Estimated by a model fitted to DFT

bixbyite In2O3, extra Mn atom between lattice sites directly beside substitutional Zn on the In site | ML-estimated HSE06 (remark: shallow levels aren't counted) | position of the +3/+2 level above the VBM 0.78 eV